These notes report only estimates from a machine-learned model of what the named methods would give, not calculations or measurements. Some random noise has been added.

System: IrO2 on Si(100) with tellurium substituting for Si at the interface (remark: an idealized interface); functional: surrogate r2SCAN; best-site segregation energy (interface minus semiconductor interior): about -2.46 eV.
In surrogate r2SCAN+rVV10, the relaxed work of separation (cost per unit area of detaching the film, with the impurity on the more favourable face) associated with Cu(111)/LiNbO3(11-20) with 6.1e14 atoms/cm² of silicon between film and substrate (remark: this method failed a lab check: a work of adhesion's change between two substrates) is 1.2 J/m^2.
In surrogate HSE06, the complex binding energy (neutral defects, > 0 is attractive) associated with the complex formed by Bi replacing As and Cu replacing B in zinc blende boron arsenide is about 0.27 eV.
According to surrogate HSE06, the binding energy (positive if they attract) (between neutral defects) for the Na_{B}–O_{N} complex in hexagonal boron nitride equals about 6.1 eV.
In surrogate r2SCAN, the interfacial segregation energy associated with one boron atom in place of a host Ge atom at an interface site in the ZrGe/Ge(100) stack (remark: an idealized interface) is -0.7 eV.
Density functional theory with surrogate r2SCAN puts the work of separation after relaxation for AgMg(110) on Mg-terminated MgB2(0001) with an amount of sulfur equivalent to 0.58 ML where the two meet (remark: not checked against measurements) at 1.7 J/m^2.
At the surrogate r2SCAN+rVV10 level, the separation energy per unit area (after relaxation, impurity kept on the side that minimizes the energy) for a film of Au(111) on MoB(112) with boron at a coverage of 2/3 ML at the interface (remark: this method has passed no lab check, and failed one on pairs that react) is 2.3 J/m^2.
Checked the surrogate r2SCAN interfacial work of separation for the Mo(110)/rock salt-type TaN(001) interface with a sheet density of 1.1e15 carbon atoms per cm² (remark: not checked against measurements) and got about 3.13 J/m^2.
